Surrogate-model predictions

| Crystal | Space group | Case | Theory | Result |
|---|---|---|---|---|
| polar orthorhombic HfO2 | - | I atom occupying an O site paired with Mg substituting for Hf | ML-predicted HSE06 | binding energy for I_O(+3) + Mg_Hf(0) → I_O–Mg_Hf(+3) 2.99 eV |
| 4H-SiC | P63mc | nearest-neighbor pair of an extra, interstitial Cl atom and Se replacing a C atom | surrogate HSE06 | binding energy with pair and constituents neutral 1.73 eV |